Approximate values from a learned model for possibly hypothetical materials:

We ran ML-r²SCAN+U on the (101̄2) SiGeTeO₇ surface in P3̄1c and found that its surface energy is 1.17 J/m2.
We ran ML-r²SCAN+rVV10 on the (111) Bi₂S₃ surface in Ia3̄ and found that its surface energy is 0.36 J/m2.
When the (110) Ga₃Ge surface in C2 is calculated with ML-r²SCAN, the surface energy is 0.65 J/m2.
When the (112̄3) Be₉O₆N₂ surface in P6₃/mmc is calculated with ML-r²SCAN, the surface energy is 1.78 J/m2.
We ran ML-r²SCAN on the (101̄0) SnCo₈Al₃ surface in P3m1 and found that its surface energy is 1.76 J/m2.
When the (100) surface of ZrWC2 in I41/amd is calculated with ML-r²SCAN+rVV10, the surface energy is 1.67 J/m2.
When the (114) surface of YSc2SnN in P4/mmm is calculated with ML-r²SCAN, the surface energy is 1.24 J/m2.
When the (131) Cs₄Si₅Ge₄As₉ surface in Fmm2 is calculated with ML-r²SCAN+rVV10, the surface energy is 0.45 J/m2.
When the (100) Rh₅As₂ surface in P4/nmm is calculated with ML-r²SCAN, the surface energy is 1.58 J/m2.
We ran ML-r²SCAN+rVV10 on the (001) Ga₃In₂Te₃P₃ surface in P2₁2₁2 and found that its surface energy is 0.66 J/m2.
We ran ML-GGA-PBEsol on the (010) Au₈Ag₂Cr surface in P1̄ and found that its surface energy is 1.15 J/m2.
When the (112) Zn₃Au₂Rh surface in P4/mmm is calculated with ML-r²SCAN, the surface energy is 1.19 J/m2.
When the (116) Al₃SbP₂ surface in I4̄m2 is calculated with ML-r²SCAN+rVV10, the surface energy is 0.98 J/m2.
We ran ML-r²SCAN on the (711̄) Pt₄HfO surface in C2/c and found that its surface energy is 1.50 J/m2.
When the (001) P₂N₃F₁₅ surface in C2/c is calculated with ML-r²SCAN+rVV10, the surface energy is 0.09 J/m2.
When the (100) surface of AlAsS in P213 is calculated with ML-r²SCAN+rVV10, the surface energy is 0.57 J/m2.
When the (202̄3) MgPtBa surface in P6₃/mmc is calculated with ML-r²SCAN, the surface energy is 0.61 J/m2.
When the (100) Ca₃Pr₂Si₆Ni₅ surface in Cmcm is calculated with ML-r²SCAN, the surface energy is 1.30 J/m2.
When the (110) Mo₂InNaS₈ surface in P2/c is calculated with ML-r²SCAN, the surface energy is 0.16 J/m2.
When the (100) K₂Ni(H₂P₂O₇)₂·2H₂O surface in P1̄ is calculated with ML-r²SCAN+U, the surface energy is 0.23 J/m2.
When the (021) Sn₂Gd₅ surface in Ibam is calculated with ML-r²SCAN, the surface energy is 1.00 J/m2.
When the (101̄2) Cd₂SrF₆ surface in P3̄1m is calculated with ML-r²SCAN+U, the surface energy is 0.50 J/m2.
We ran ML-r²SCAN on the (010) Rh₅V₃ surface in Cmmm and found that its surface energy is 2.53 J/m2.
When the (11-20) surface of PtSi11C12 in P31m is calculated with ML-r²SCAN, the surface energy is 2.73 J/m2.